# Output of a DFT surrogate (not simulated directly)

[ML-DFT (r2SCAN)] HfSiO4 with a largely disordered ScFe overlayer (remark: a learned potential made the glass; this method failed a lab check): effective work function (EWF) = 3.7 eV
[ML-hybrid DFT (HSE06)] YPd3Rh4O12 (space group Im-3): predicted energy band gap = 0.0 eV